Estimates for ideal, clean interfaces

## film of ZnGeO$_{3}$ (0001) (R$\bar{3}$) on Ag$_{2}$BaS$_{2}$ (0001) (P$\bar{3}$m1)
surrogate r²SCAN+rVV10 results
separation work: 0.84 J m⁻²

## film of Co$_{2}$FeAl (110) (Fm$\bar{3}$m) on TaN (10$\bar{1}$1) (P$\bar{6}$m2)
surrogate r²SCAN+rVV10 results
separation work: 4.2 J m⁻²

## film of Co$_{2}$MnSi (111) (Fm$\bar{3}$m) on La$_{2}$O$_{2}$Te (101) (I4/mmm)
surrogate r²SCAN+rVV10 results
remark: this method failed a lab check: work of separation
separation work: 1.44 J m⁻²

## film of TiAlN$_{2}$ (001) (P4/mmm) [rock salt (100)] on Cu (110) (Fm$\bar{3}$m)
surrogate r²SCAN+rVV10 results
separation work: 2.21 J m⁻²

## film of Ca$_{2}$SnO$_{4}$ (010) (Pbam) on ZrSiO$_{4}$ (100) (I4$_{1}$/amd)
surrogate r²SCAN+rVV10 results
separation work: 2.4 J m⁻²

## Fm-3m ScB12(110) on R-3c LaAlO3(11-20)
surrogate r²SCAN+rVV10 results
remark: this method failed a lab check: work of separation
separation work: 2.5 J m⁻²

## film of TmMg (110) (Pm$\bar{3}$m) on Ti$_{6}$Ge$_{5}$ (110) (Ibam)
surrogate r²SCAN+rVV10 results
separation work: 2.77 J m⁻²

## Be (0001) coating on Ti$_{5}$Si$_{3}$ (10$\bar{1}$0)
surrogate r²SCAN+rVV10 results
remark: this method has passed no lab check, and failed one on pairs that react
ideal work of separation (W$_{sep}$): 3.15 J m⁻²

## film of Ba$_{2}$ZrS$_{4}$ (001) (I4/mmm) on Hf$_{2}$N$_{2}$S (01$\bar{1}$1) (P$\bar{3}$m1)
surrogate r²SCAN+rVV10 results
separation work: 0.64 J m⁻²

## Cmcm La3TaO7(100) on Pna21 CdP2(110)
surrogate r²SCAN+rVV10 results
separation work: 1.11 J m⁻²

## film of Zr$_{5}$Te$_{6}$ (10$\bar{1}$0) (P$\bar{3}$m1) on LaPb$_{3}$ (111) (Pm$\bar{3}$m)
surrogate r²SCAN+rVV10 results
separation work: 0.97 J m⁻²

## film of AlGaN$_{2}$ (010) (Pmc2$_{1}$) [wurtzite (10-10)] on CdS (110) (F$\bar{4}$3m)
surrogate r²SCAN+rVV10 results
separation work: 1 J m⁻²

## film of Os (0001) (P6$_{3}$/mmc) on Ca$_{4}$As$_{2}$O (101) (I4/mmm)
surrogate r²SCAN+rVV10 results
remark: this method failed a lab check: work of separation
separation work: 1.83 J m⁻²

## Co (0001) coating on RhSi (001)
surrogate r²SCAN+rVV10 results
remark: this method has passed no lab check, and failed one on pairs that react
ideal work of separation (W$_{sep}$): 3.45 J m⁻²

## film of SrGa$_{4}$ (101) (I4/mmm) on Sn (100) (I4$_{1}$/amd)
surrogate r²SCAN+rVV10 results
separation work: 1.15 J m⁻²

## film of WTe$_{2}$ (001) (Pmn2$_{1}$) on Nb$_{2}$GaC (10$\bar{1}$0) (P6$_{3}$/mmc)
surrogate r²SCAN+rVV10 results
separation work: 0.86 J m⁻²

## film of Pt (100) (Fm$\bar{3}$m) on Cu$_{2}$WS$_{4}$ (001) (I$\bar{4}$2m)
surrogate r²SCAN+rVV10 results
remark: this method failed a lab check: work of separation
separation work: 1.64 J m⁻²

## film of ZrB$_{2}$ (10$\bar{1}$1) (P6/mmm) on YNiSb (110) (F$\bar{4}$3m)
surrogate r²SCAN+rVV10 results
remark: this method failed a lab check: work of separation
separation work: 2.52 J m⁻²

## film of Ag$_{2}$F (01$\bar{1}$1) (P$\bar{3}$m1) on AuZn (110) (Pm$\bar{3}$m)
surrogate r²SCAN+rVV10 results
separation work: 1.73 J m⁻²

## film of C (0001) (P6$_{3}$/mmc) on CoGa (110) (Pm$\bar{3}$m)
surrogate r²SCAN+rVV10 results
separation work: 0.33 J m⁻²

## film of Zn (10$\bar{1}$0) (P6$_{3}$/mmc) on ZrO$_{2}$ (100) (P4$_{2}$/nmc)
surrogate r²SCAN+rVV10 results
remark: this method failed a lab check: work of separation
separation work: 0.85 J m⁻²

## film of Pt$_{2}$Si (101) (I4/mmm) on CaH$_{2}$ (001) (Pnma)
surrogate r²SCAN+rVV10 results
remark: this method failed a lab check: work of separation
separation work: 1.61 J m⁻²

## film of Cu$_{3}$Ge (001) (Pmmn) on YPd$_{3}$ (111) (Pm$\bar{3}$m)
surrogate r²SCAN+rVV10 results
separation work: 2.77 J m⁻²

## film of Pd$_{2}$Si (11$\bar{2}$1) (P$\bar{6}$2m) on SrAg$_{5}$ (0001) (P6/mmm)
surrogate r²SCAN+rVV10 results
separation work: 2.32 J m⁻²

## film of BaNb$_{4}$O$_{6}$ (001) (P4/mmm) on PdCoO$_{2}$ (0001) (R$\bar{3}$m)
surrogate r²SCAN+rVV10 results
separation work: 3.24 J m⁻²

## I4/mmm Gd2BiO2(103) on Fm-3m NbC(100)
surrogate r²SCAN+rVV10 results
separation work: 1.48 J m⁻²

## film of FeNi$_{3}$ (110) (Pm$\bar{3}$m) on RuB$_{2}$ (110) (Pmmn)
surrogate r²SCAN+rVV10 results
separation work: 3.92 J m⁻²

## film of Zr$_{2}$InN (0001) (P6$_{3}$/mmc) on YTaO$_{4}$ (001) (P2/c)
surrogate r²SCAN+rVV10 results
remark: this method failed a lab check: work of separation
separation work: 2.23 J m⁻²

## Pm-3m ScPt3(100) on I4/mmm Ba2PbO4(110)
surrogate r²SCAN+rVV10 results
remark: this method failed a lab check: work of separation
separation work: 2.52 J m⁻²

## film of PtGe (101) (Pnma) on VTc (111) (Pm$\bar{3}$m)
surrogate r²SCAN+rVV10 results
separation work: 4.38 J m⁻²

## film of W (110) (Im$\bar{3}$m) on ScSb (100) (Fm$\bar{3}$m)
surrogate r²SCAN+rVV10 results
separation work: 2.67 J m⁻²

## film of Mo$_{2}$N (100) (I4$_{1}$/amd) on Bi$_{2}$O$_{2}$Se (101) (I4/mmm)
surrogate r²SCAN+rVV10 results
remark: this method failed a lab check: work of separation
separation work: 1.67 J m⁻²